Tl4Co3F10 [P-1], at 300 K; ML-r2SCAN+U; frequency ω at which the normalized cumulative κ_L reaches 50%: 32.4 cm-1
Ni3MgS4 [R-3m], 300 K; ML-r²SCAN; frequency ω at which the normalized cumulative κ_L reaches 50%: 86.4 cm-1